ML estimates for known or invented materials (not simulated directly).

With ML-r2SCAN+U shifted to the HSE06 gap, we obtain for Rb8ZrZn2Si4MoO18 [P-1] a birefringence at long wavelengths of 0.045.